compound, space group, system, functional, formation energy E_f [eV]
O5 Sn1 V2, Cmcm, "neutral point defect Va_O, at the O-rich extreme", ML-DFT-r2SCAN, 4.11
Ca2YAuSeS3, P-3m1, "neutral Ca vacancy, Ca-rich", ML-r2SCAN+rVV10, 6.44
AlGa3Fe24Ge24, P312, "neutral Fe vacancy, Fe-rich", ML-DFT-r2SCAN, 0.07
Ga2 Ni1 Y5, Pbam, "neutral point defect V_Ga, at the Ga-rich extreme", ML-DFT-r2SCAN, 2.18
Fe1 S1, P-62c, "neutral point defect V_S, at the S-rich extreme", ML-DFT-r2SCAN, 3.14
P2 Pd1 Ti1, Cmcm, "neutral point defect V_P, at the P-rich extreme", ML-DFT-r2SCAN, 0.81
Ag1 Cu4 Sc1, F-43m, "neutral point defect V_Ag, at the Ag-rich extreme", ML-DFT-r2SCAN, 1.48
Cu2 Mn1 S4 Sr1, C2/c, "neutral point defect V_S, at the S-rich extreme", ML-DFT-r2SCAN, 1.32
Ag2CdSnS4, Pc, "neutral Ag vacancy, Ag-rich", ML-DFT-r2SCAN, 1.11
Ba1 Pt1 Sr3, Cmc21, "neutral point defect V_Sr, at the Sr-rich extreme", ML-r2SCAN+rVV10, 1.37
Mg3 N2, P63/mmc, "neutral point defect V_N, at the N-rich extreme", ML-DFT-r2SCAN, 3.60
Cd3 S4 Zn1, P-43m, "neutral point defect V_Zn, at the Zn-rich extreme", ML-r2SCAN+rVV10, 4.72
I1 O3 Th1 Y1, P4/nmm, "neutral point defect V_O, at the O-rich extreme", ML-DFT-r2SCAN, 6.99
KPt2S3, P-3m1, "neutral S vacancy, S-rich", ML-DFT-r2SCAN, 2.62
Al7 Bi2 O31 Sb7, P1, "neutral point defect V_O, at the O-rich extreme", ML-DFT-r2SCAN, 3.18
Al4 C3, R-3m, "neutral point defect V_C, at the C-rich extreme", ML-DFT-r2SCAN, 3.40
Al1 F5 Ni1, Cmcm, "neutral point defect V_F, at the F-rich extreme", ML-r2SCAN+U, 6.13
Ta8Ag3As4O24, P63/mmc, "neutral O vacancy, O-rich", ML-DFT-r2SCAN, 3.38
Be2 Ga4 Hf1, I4/mmm, "neutral point defect V_Hf, at the Hf-rich extreme", ML-DFT-r2SCAN, 1.43
Ga3 In1 Te4, P-4m2, "neutral point defect V_In, at the In-rich extreme", ML-DFT-r2SCAN, 0.87
NiLa3O6, P-1, "neutral O vacancy, O-rich", ML-DFT-r2SCAN, 1.92
Bi1 K1 O3, R-3, "neutral point defect V_O, at the O-rich extreme", ML-DFT-r2SCAN, 1.54
Li3 N3 Sr1 Zr1, I41/amd, "neutral point defect V_Sr, at the Sr-rich extreme", ML-DFT-r2SCAN, 5.27
Cu2 Fe1 Mg1 Te4, I-4, "neutral point defect V_Te, at the Te-rich extreme", ML-r2SCAN+rVV10, 2.51